BaAg2ZrS4 (space group #23)
functional: ML-r²SCAN+rVV10
isochoric specific heat at 298 K: 0.323 J/(g K)

Tm5Sn10Te10S8 (space group #12)
functional: ML-r²SCAN+rVV10
interband ε2 (1 eV): 2.99

Ce2Y4Mg3ZnIr2 (space group #6)
functional: ML-r²SCAN
states at Fermi level: 0.87 per eV per atom

Ca3IrO5 (space group #127)
functional: ML-r²SCAN
density: 5.59 g/cm³